Machine-learning estimates, not calculations

{"compound": "tetragonal tin(II) oxide", "space_group": "P4/nmm", "system": "interstitial tungsten (W(i)) diffusion, q=+3", "method": "ML-r²SCAN", "migration barrier [eV]": 1.44}
{"compound": "rhombohedral perovskite lanthanum aluminum oxide", "system": "oxygen-vacancy pair (O(i)–V(La))", "method": "surrogate HSE06", "binding energy (Fermi energy at the valence band edge, positive if bound) [eV]": 2.1}
{"compound": "zinc blende gallium monoarsenide", "system": "gallium-fluorine pair (Ga(As)–F(As))", "method": "ML-estimated HSE06", "remark": "shallow levels aren't counted", "trap level E_t − E_v (+/0) [eV]": 0.24}
{"compound": "CaF2", "space_group": "Fm-3m", "system": "Al on Ca's site next to interstitial Na", "method": "ML-predicted HSE06", "binding energy (Al(Ca)^- + Na(i)^+ → (Al(Ca)-Na(i))^0, positive if bound) [eV]": 1.33}
{"compound": "anatase titanium(IV) oxide", "space_group": "I41/amd", "system": "yttrium-phosphorus pair (Y(Ti)–P(O))", "method": "estimated HSE06", "remark": "shallow levels aren't counted", "trap level E_t − E_v (4+/2+) [eV]": 2.72}
{"compound": "β-gallia", "system": "zirconium-molybdenum pair (Zr(Ga)–Mo(Ga))", "method": "ML-estimated HSE06", "remark": "shallow levels aren't counted", "trap depth E_c − E_t (3+/2+) [eV]": 2.48}
{"compound": "β-trisilicon tetranitride", "space_group": "P63/m", "system": "interstitial tin (Sn(i)) diffusion, q=+1", "method": "surrogate r²SCAN", "migration barrier [eV]": 0.18}
{"compound": "monoclinic zirconium oxide", "space_group": "P21/c", "system": "fluorine-beryllium pair (F(O)–Be(Zr))", "method": "estimated HSE06", "binding energy (Be(Zr)^+ + F(O)^+ → (Be(Zr)-F(O))^2+, positive if bound) [eV]": 0.33}
{"compound": "cubic boron monoarsenide", "space_group": "F-43m", "system": "silicon-rhenium pair (Si(B)–Re(B))", "method": "ML-HSE06", "remark": "shallow levels aren't counted", "trap level E_t − E_v (+/0) [eV]": 1.8}
{"compound": "monoclinic HfO2", "space_group": "P21/c", "system": "P on Hf's site next to Y on Hf's site", "method": "ML-predicted HSE06", "binding energy (P(Hf)^3- + Y(Hf)^- → (P(Hf)-Y(Hf))^4-, positive if bound) [eV]": -0.35}
{"compound": "diamond-cubic germanium", "system": "tellurium-bismuth pair (Te(Ge)–Bi(Ge))", "method": "estimated HSE06", "binding energy (neutral defects, positive if bound) [eV]": 0.33}
{"compound": "alpha-Al2O3", "space_group": "R-3c", "system": "Be on Al's site next to Y on Al's site", "method": "estimated HSE06", "remark": "shallow levels aren't counted", "trap level E_t − E_v (+/0) [eV]": 1.01}
{"compound": "wurtzite aluminium nitride", "space_group": "P63mc", "system": "scandium-arsenic pair (Sc(Al)–As(N))", "method": "surrogate HSE06", "binding energy (As(N)^+ + Sc(Al)^0 → (As(N)-Sc(Al))^+, positive if bound) [eV]": 0.17}
{"compound": "diamond cubic Si", "space_group": "Fd-3m", "system": "As on Si's site next to Ba on Si's site", "method": "ML-predicted HSE06", "remark": "shallow levels aren't counted", "trap level E_t − E_v (+/0) [eV]": 0.59}
{"compound": "dicopper oxide (Cu2O)", "space_group": "Pn-3m", "system": "strontium-carbon pair (Sr(Cu)–C(O))", "method": "ML-HSE06", "binding energy (Fermi energy at the valence band edge, positive if bound) [eV]": 0.37}
{"compound": "quartz (silicon(IV) oxide)", "space_group": "P3221", "system": "oxygen-boron pair (O(Si)–B(Si))", "method": "ML-HSE06", "remark": "shallow levels aren't counted", "trap level E_t − E_v (-/2-) [eV]": 5.88}
{"compound": "hexagonal gallium mononitride", "system": "vacancy-hafnium pair (V(Ga)–Hf(Ga))", "method": "ML-estimated HSE06", "binding energy (Fermi energy at the conduction band edge, positive if bound) [eV]": 1.88}
{"compound": "alpha-quartz germanium oxide", "system": "sodium-silver pair (Na(i)–Ag(Ge))", "method": "estimated HSE06", "binding energy (Ag(Ge)^0 + Na(i)^+ → (Ag(Ge)-Na(i))^+, positive if bound) [eV]": 0.77}
{"compound": "4H-carborundum", "space_group": "P63mc", "system": "manganese-germanium pair (Mn(Si)–Ge(Si))", "method": "estimated HSE06", "binding energy (Ge(Si)^0 + Mn(Si)^+ → (Ge(Si)-Mn(Si))^+, positive if bound) [eV]": -0.01}
{"compound": "zinc blende gallium(III) antimonide", "space_group": "F-43m", "system": "interstitial phosphorus (P(i)) diffusion, q=+1", "method": "surrogate r²SCAN", "migration barrier [eV]": 0.48}
{"compound": "hexagonal La2O3", "space_group": "P-3m1", "system": "Mo on La's site next to a vacancy of La", "method": "surrogate HSE06", "remark": "shallow levels aren't counted", "trap level E_t − E_v (2+/0) [eV]": 1.13}
{"compound": "zinc-blende AlAs", "space_group": "F-43m", "system": "Ta on Al's site next to interstitial Fe", "method": "estimated HSE06", "binding energy (Fermi energy at mid-gap, positive if bound) [eV]": 0.37}
{"compound": "zircon-type hafnium(IV) silicate", "system": "tantalum-magnesium pair (Ta(Hf)–Mg(Si))", "method": "ML-predicted HSE06", "remark": "shallow levels aren't counted", "trap level E_t − E_v (2+/+) [eV]": 0.35}
{"compound": "cassiterite (tin(IV) oxide)", "system": "chlorine-sulfur pair (Cl(i)–S(O))", "method": "ML-predicted HSE06", "remark": "shallow levels aren't counted", "trap level E_t − E_v (5+/3+) [eV]": 0.56}